# Machine-learning estimates for materials that may not exist

[ML-HSEsol] barium magnesium mercury sulfide BaMg8Hg3S12 (space group P1): predicted band-gap energy (incl. SOC) = 2.9 eV
[ML-r2SCAN] NaTh9H2N13 (space group P-1): transverse acoustic velocity = 2.4 km s⁻¹